Predictions of a model fitted to DFT (not calculations).

With ML-r²SCAN+rVV10, we obtain for Mg12Sb6Mo3S10 [P-1, triclinic] a heat capacity per unit mass at constant volume and 298 K of 0.435 J/g·K.
Calculations on TlIn7P8 [F-43m, cubic] with ML-r²SCAN+rVV10 yield a heat capacity per unit mass at constant volume and 298 K of 0.288 J/g·K.
With ML-r2SCAN meta-GGA, we obtain for Tm(SO3)Br [P21/c, monoclinic] a heat capacity per unit mass at constant volume and 298 K of 0.348 J/g·K.
Calculations on Y2Sc4Si3O2 [P-42m, tetragonal] with ML-r2SCAN meta-GGA yield a heat capacity per unit mass at constant volume and 298 K of 0.513 J/g·K.
Calculations on Mg2Cd2P2S [Pmc21, orthorhombic] with ML-r²SCAN+rVV10 yield a heat capacity per unit mass at constant volume and 298 K of 0.430 J/g·K.
With ML-r²SCAN+rVV10, we obtain for SrBiCuTe2S [Cmcm] a heat capacity per unit mass at constant volume and 298 K of 0.224 J/g·K.
With ML-r2SCAN meta-GGA, we obtain for IrHfSi [P21/c, monoclinic] a heat capacity per unit mass at constant volume and 298 K of 0.171 J/g·K.
Calculations on CaAl2Se2S2 [Cccm, orthorhombic] with ML-r²SCAN+rVV10 yield a heat capacity per unit mass at constant volume and 298 K of 0.491 J/g·K.
Calculations on C13H10N2O4 [P-1] with ML-r2SCAN meta-GGA yield a heat capacity per unit mass at constant volume and 298 K of 1.04 J/g·K.
With ML-r2SCAN meta-GGA, we obtain for CaCuRe18C2 [Cmcm, orthorhombic] a heat capacity per unit mass at constant volume and 298 K of 0.145 J/g·K.
With ML-r2SCAN meta-GGA, we obtain for ErYV2O8 [I-4m2] a heat capacity per unit mass at constant volume and 298 K of 0.457 J/g·K.
With ML-r2SCAN meta-GGA, we obtain for Na6Ca(SO4)4 [P21/c] a heat capacity per unit mass at constant volume and 298 K of 0.832 J/g·K.